Neural-network predictions for known or invented materials

According to ML-r2SCAN, a (223̄) slab of CaCr₂O₇ (calcium bichromate) [P2₁] (from the bulk band edges) has an ionization potential (IP) of 8.5 eV.
At the ML-r2SCAN+rVV10 level, Si₁₆H₁₃BrFP₃O₂Se [P1̄] shows a hole mass of 3 m_e.
At the ML-r2SCAN level, amorphous SiO₂/HfO₂ with a mixed-oxide dipole layer (50% Ac, 50% Tl, 3.6×10¹⁴ cations/cm²) (remark: a learned potential made the glass; this method failed a lab check; the HfO2 is largely crystalline) shows a ΔVth of -0.91 V.
At the ML-r2SCAN+rVV10 with HSE06 band edges level, a B1 NdS (100) contact on tetragonal InGaP₂ (100) [zincblende (110)] (remark: this method failed a lab check; 4f levels left out) shows a Schottky barrier Φn of 1.0 eV.
According to ML-r2SCAN with HSE06 band edges, Nb on Si's site in La2Si2O7 [P21/c] (in the growth that favours it most) (remark: further charges may be stable) has a formation energy with the Fermi level at midgap of 1.0 eV.
At the ML-r2SCAN with HSE06's shift level, glassy GeSbS (atomic ratio Ge:Sb:S = 16:33:51) (remark: a learned potential made the glass; this method failed a lab check) shows a predicted optical band gap Eg from the Tauc plot of 1.1 eV.
According to ML-r2SCAN+rVV10 with HSE06 band edges, a CoAl (110)/Li₂O (111) (antifluorite type) stack has a Schottky barrier Φn of 5.3 eV.
According to ML-RPBE, a (011̄5) slab of Al₄Ni₂Se [R3̄m] has a ΔE_ads(CO) at the RPBE level of -0.9 eV.